# Approximate values from a learned model for possibly hypothetical materials (not simulated directly)

compound  space group  system  method  result
RbSH  P21/m  -  ML-r2SCAN  electron Fröhlich coupling constant 3.18
Li2SeO4  P21/c  -  ML-r2SCAN shifted to the HSE06 gap  direct absorption onset at α = 1 μm⁻¹ 6.79 eV
YPtSb(110) [F-43m]/RbAu(100) [Pm-3m]  -  -  ML-r2SCAN+rVV10 with HSE06 band edges  conduction-band offset (YPtSb minus RbAu) 1.00 eV
orthorhombic Sc<sub>3</sub>AsTe<sub>2</sub>  Immm, orthorhombic  -  ML-r2SCAN+rVV10  interband ε<sub>2</sub> at 2 eV 4.95
triclinic C<sub>14</sub>H<sub>8</sub>Br<sub>2</sub>O<sub>6</sub>U  P-1, triclinic  -  ML-r2SCAN and r2SCAN+rVV10  refractive index anisotropy (Δn) 0.391
Ba2PdIn2  I41/amd  -  ML-r2SCAN  ε′(633 nm) -4.5
rhombohedral Ru<sub>3</sub>NiY<sub>2</sub>  R-3m, rhombohedral  -  ML-r2SCAN  VLT (10 nm film) 15.1 %
cubic Ag<sub>31</sub>RuSb<sub>32</sub>  P-43m, cubic  -  ML-r2SCAN+rVV10  atomization energy per atom 2.99 eV atom⁻¹
tetragonal AgNi<sub>3</sub>Y<sub>4</sub>  P4/mmm, tetragonal  -  ML-r2SCAN  ρ·λ 10.3 ×10⁻¹⁶ Ω m²
orthorhombic GaMgB<sub>3</sub>O<sub>7</sub>  Cmme, orthorhombic  at 300 K  ML-r2SCAN  thermal diffusivity due to phonons 6.4 mm²/s
triclinic CrMn<sub>2</sub>LuNa<sub>2</sub>S<sub>8</sub>  P-1, triclinic  -  ML-r2SCAN  non-SOC r2SCAN band gap 0.37 eV
AsTeSe2  P1  -  ML-r2SCAN+rVV10 and r2SCAN  electron Fröhlich coupling constant 0.361
Ba2Ag2MgO2Se2  Cmce  -  ML-r2SCAN shifted to the HSE06 gap  birefringence in the long-wavelength limit 0.039
CoGa<sub>3</sub>(001) [P4<sub>2</sub>/mnm]/CaO(100) [Fm-3m] interface, lattice match 2  -  -  ML-r2SCAN+rVV10  dipole potential step across the interface 2.53 eV
SrAs2S4  Pnma  -  ML-r2SCAN  vibrational free energy at 200 K 8.4 meV atom⁻¹
cubic IrAgCs<sub>2</sub>Cl<sub>6</sub>  Fm-3m, cubic  -  ML-r2SCAN + SOC  valence-band spin-splitting constant 0.0000 eV Å